Estimates from a network trained on simulations for real and hypothetical materials (not calculations)

Task: estimate the ML-r2SCAN meta-GGA result for Li2CaSn2Te4 [#160] (temperature: 300 K).
Answer: lattice thermal conductivity κ_pure of isotopically pure material 1.32 W/(m·K)

Q: What does ML-r2SCAN+rVV10 give for Ba4SbI5 [#71]?
A: The hole effective mass mh* is 0.99 m0.

Q: What does an ML model of the study of adsorption in HSE06 (starting from r2SCAN's structures) give for a (001)-oriented Ga2Sn2O7 surface [#14]?
A: The DFT-HSE06 adsorption energy of atomic fluorine is 1.29 eV.

Task: estimate the ML-r2SCAN+rVV10 with HSE06 band edges result for a P63/mmc Mg (0001) contact to F-43m CuI (110) (remark: this method failed a lab check).
Answer: n-type barrier height 1.48 eV

Q: What does ML-r2SCAN meta-GGA give for the dilute limit of Cu doping in Hf [#194]?
A: The impurity solution energy relative to its pure element is 0.66 eV.

Task: estimate the ML-r2SCAN meta-GGA result for the (211) surface of PdAu6Tl [I4/mmm].
Answer: work function Φ 4.70 eV

Q: What does ML-r2SCAN meta-GGA give for BaCu2Bi4O8 [#62]?
A: The optical permittivity ε_opt is 5.66.

Q: What does ML-r2SCAN+rVV10 give for YCuSnS3 [#63]?
A: The mean linear CTE at 300 K is 16.7 ppm/°C.

Task: estimate the ML-r2SCAN+rVV10 result for Na2TlSbAs3 [#55].
Answer: Drude plasma energy ħΩ_p 1.65 eV

Q: What does ML-r2SCAN+rVV10 with HSE06 band edges give for a P63/mmc Re (0001) contact to Fd-3m C (110) (remark: this method failed a lab check)?
A: The n-type barrier height is 4.38 eV.

Task: estimate the ML-r2SCAN+rVV10 result for Ga–W–Ge–O glass (19 at.% Ga, 7.8 at.% W, 7.1 at.% Ge and 66.1 at.% O) (remark: a learned potential made the glass).
Answer: material density 5.02 g/cm3

Task: estimate the ML-r2SCAN+rVV10 with HSE06 band edges result for Pnma BaCeO3 (010) on a P63mc CdS (10-10) substrate.
Answer: band offset VBM(film) − VBM(substrate) -0.69 eV

Task: estimate the ML-HSE06 hybrid DFT result for Li2CoSnO4 [#5].
Answer: optical permittivity ε_opt 3.73

Task: estimate the ML-r2SCAN meta-GGA result for P–Hf–O–N glass (21.4 at.% P, 13.7 at.% Hf, 32.4 at.% O and 32.4 at.% N) (remark: a learned potential made the glass).
Answer: static dielectric constant 11.5

Q: What does ML-DFT (PBEsol) give for a (111)-oriented Co2CuIn surface [#47]?
A: The work function Φ is 4.61 eV.

Q: What does ML-r2SCAN and r2SCAN+rVV10 give for Nb2Sn2GeO11 [#88]?
A: The optical permittivity ε_opt is 4.87.

Task: estimate the ML-r2SCAN+rVV10 result for Cs2Rb3TlBr6 [#12].
Answer: electron effective mass m* 0.78 m0

Task: estimate the ML-r2SCAN meta-GGA result for NiPr2CuO5 [#127].
Answer: electron effective mass m* 2.12 m0

Q: What does ML-HSE06 + spin-orbit coupling give for the junction between CdTe and CdxMg1−xTe (x = 0.4375) on Hg0.25Cd0.75Te(001) (remark: this method failed a lab check)?
A: The band offset CBM(second layer) − CBM(first layer) is 0.52 eV.

Task: estimate the ML-r2SCAN meta-GGA result for Sc2Mg3Sn3 [P63/mcm].
Answer: Drude plasma energy ħΩ_p 2.44 eV

Task: estimate the ML-r2SCAN+rVV10 result for amorphous Si39Y38Ta23 oxide (remark: a learned potential made the glass).
Answer: energy of formation -3.32 eV/atom

Task: estimate the ML-r2SCAN+rVV10 result for Ag3InTe4 [P-43m].
Answer: Drude plasma energy ħΩ_p 3.21 eV

Task: estimate the ML-r2SCAN meta-GGA result for a (110)-oriented Sc4MgPd5 surface [#123].
Answer: surface energy σ 1.25 J m-2

Q: What does ML-HSE06 hybrid DFT give for CuCl2 [#12]?
A: The optical permittivity ε_opt is 3.77.